Approximate values from a learned model for materials that may not exist

## CaB2O4 in P6_3, no. 173, Si replacing B, in the growth that favours it most
ML-r2SCAN with HSE06 band edges results
remark: further charges may be stable
midgap formation energy: 1.06 eV